Surrogate-model predictions

1. Mo5Si3(100) (I4/mcm) covered by Mn2Au(001) (I4/mmm): ML-r2SCAN+rVV10 work of separation 4.33 J m⁻²
2. I-42d AgAlSe2(101) on Fm-3m SrS(100): ML-r2SCAN+rVV10 work of separation 0.58 J m⁻²
3. P-421c Pd4Se(100) on Pnma BaCu2Se2(001): ML-r2SCAN+rVV10 (remark: this method failed a lab check: work of separation) work of separation 2.28 J m⁻²
4. Cu3VSe4(100) (P-43m) covered by Ti2GaC(0001) (P63/mmc): ML-r2SCAN+rVV10 (remark: this method failed a lab check: work of separation) work of separation 2.64 J m⁻²
5. AgInTe2(001) (I-42d) covered by SrS(100) (Fm-3m): ML-r2SCAN+rVV10 work of separation 0.31 J m⁻²
6. MgMoO4(110) (C2/m) covered by Cu2GeTe3(010) (Imm2): ML-r2SCAN+rVV10 (remark: this method failed a lab check: work of separation) work of separation 0.25 J m⁻²
7. SrPd5(10-10) (P6/mmm) covered by Pd2Si(0001) (P-62m): ML-r2SCAN+rVV10 work of separation 3.34 J m⁻²
8. Hf2Si(101) (I4/mcm) covered by Y2C(10-14) (R-3m): ML-r2SCAN+rVV10 work of separation 2.26 J m⁻²